A fitted model's guesses:

Calculations on Sr₂₁La₃Mg₁₆As₃₂ (P31m) with ML-hybrid DFT (HSE06) yield an estimated least direct gap of 0.7 eV.
With ML-hybrid DFT (HSE06), we obtain for Ba3CrO6 (Cmc21) an estimated least direct gap of 1.8 eV.
Calculations on wurtz-stannite Cu₂MgSiSe₄ with ML-HSEsol yield an estimated least direct gap of 2.2 eV.
With ML-DFT (r2SCAN), we obtain for CsAgTiS₃ (P2₁) an estimated least direct gap of 1.2 eV.
With ML-r2SCAN+rVV10, we obtain for C₇H₁₈Cl₂P₄OPdS (P-1) an estimated least direct gap of 2.8 eV.
With ML-r2SCANh, we obtain for K₃Ta₃O₆(LaO₃)₂ (P6₃/m) an estimated least direct gap of 5.2 eV.
With ML-r2SCAN+rVV10, we obtain for Fr3AgCl4 (Cmmm) an estimated least direct gap of 3.4 eV.
With ML-r2SCANh, we obtain for Li₂VAsO₂F₆ (P-1) an estimated least direct gap of 3.5 eV.
With ML-hybrid DFT (HSE06), we obtain for PbCu12Zn6Ge5S24 (C2) an estimated least direct gap of 1.4 eV.
With ML-hybrid DFT (HSE06), we obtain for BaLaNdZn3Sb4 (R3) (remark: 4f levels left out) an estimated least direct gap of 0.7 eV.
Calculations on ordered Si₀.₄Ge₀.₆ (R-3) with ML-hybrid DFT (HSE06) yield an estimated least direct gap of 1.1 eV.
Calculations on Sr3ZrO5 (Pcca) with ML-DFT (r2SCAN) yield an estimated least direct gap of 3.9 eV.
With ML-r2SCAN+rVV10, we obtain for NaMg₂Al₂AsTe₄ (C2/c) an estimated least direct gap of 2.1 eV.
With ML-hybrid DFT (HSE06), we obtain for Tl₃Y₂SbS₆ (C2/m) an estimated least direct gap of 1.7 eV.
With ML-r2SCAN+rVV10, we obtain for Zn₃HgTe₃Se (Cm) an estimated least direct gap of 1.0 eV.
Calculations on PtSbP (P2₁3) with ML-hybrid DFT (HSE06) yield an estimated least direct gap of 1.3 eV.
With ML-r2SCAN+U+rVV10, we obtain for Ca3Ti2O7 (Cmm2) an estimated least direct gap of 3.1 eV.
Calculations on yttrium chloride (Pnma) with ML-GW (G0W0@r2SCAN) yield an estimated least direct gap of 7.6 eV.
Calculations on KSi2As2 (Immm) with ML-r2SCAN+rVV10 yield an estimated least direct gap of 1.2 eV.
With ML-hybrid DFT (HSE06), we obtain for K₂Rb₂NpUCl₁₂ (C2/m) an estimated least direct gap of 2.6 eV.
With ML-r2SCAN+U+rVV10, we obtain for ZnCuF₄ (Cmcm) an estimated least direct gap of 2.8 eV.
Calculations on MnAl₂F₆Cl₂ (C2/m) with ML-r2SCAN+U+rVV10 yield an estimated least direct gap of 5.0 eV.
With ML-r2SCAN+rVV10, we obtain for K₂Cu₃SnClO₇ (Imm2) an estimated least direct gap of 1.1 eV.
With ML-r2SCAN+rVV10, we obtain for C₁₀F₁₂I₂N₂Si (P2₁) an estimated least direct gap of 3.0 eV.
Calculations on Ba7CaC4O16 (P-1) with ML-DFT (r2SCAN) yield an estimated least direct gap of 4.7 eV.
Calculations on PH4Be2(BO3)F2 (R3) with ML-r2SCAN+rVV10 yield an estimated least direct gap of 7.0 eV.
Calculations on Rb₃GaF₆ (Pmma) with ML-hybrid DFT (HSE06) yield an estimated least direct gap of 8.1 eV.
With ML-hybrid DFT (HSE06), we obtain for CaTeF₆ (Fm-3m) an estimated least direct gap of 5.9 eV.
Calculations on ordered SrTe₀.₇₅Se₀.₂₅ (Cmmm) with ML-hybrid DFT (HSE06) yield an estimated least direct gap of 2.5 eV.
Calculations on LiW3O8 (P2/m) with ML-r2SCAN+U yield an estimated least direct gap of 1.1 eV.
With ML-r2SCAN+rVV10, we obtain for K₃AgNbO₃F₃ (I4mm) an estimated least direct gap of 2.6 eV.
With ML-hybrid DFT (HSE06), we obtain for C₁₄H₁₁BrN₂S (P-1) an estimated least direct gap of 3.7 eV.